Surrogate-model predictions

CrO2 (100) with a Ti3InN (100) overlayer by estimated r2SCAN+rVV10 → work of separation 4.13 J/m²